Estimated by a model fitted to DFT

* β-Ga2O3 [C2/m], 1NN complex of a single F atom replacing O with Li at an interstitial site: ML-HSE06 binding energy evaluated at the host's own trapped hole's level -0.39 eV
* θ-Al2O3, nearest-neighbour configuration of one Ga atom in place of a host Al atom and the Sr_Al substitutional defect: surrogate HSE06 binding energy (positive if they attract) (Ga_Al(0) + Sr_Al(+2) → Ga_Al–Sr_Al(+2)) 0.03 eV
* monoclinic HfO2, nearest-neighbour configuration of one W atom in place of a host Hf atom and Nb substituting for Hf: estimated HSE06 binding energy (positive if they attract) (Nb_Hf(0) + W_Hf(0) → Nb_Hf–W_Hf(0)) 0.05 eV
* 3C-SiC, 1NN complex of interstitial Cr with O at a site normally held by C: ML-HSE06 binding energy of the pair in charge state +1 1.46 eV